Surrogate-model predictions

compound & method & remark & work of separation [J/m²] \\
\hline
cubic Mo₃Ga(100)/cubic ScAl₃(111) junction & surrogate r2SCAN+rVV10 & - & 3.44 \\
R32 Ni3Se2(11-20) on F-43m AlSb(100) & surrogate r2SCAN+rVV10 & this method failed a lab check: work of separation & 2.17 \\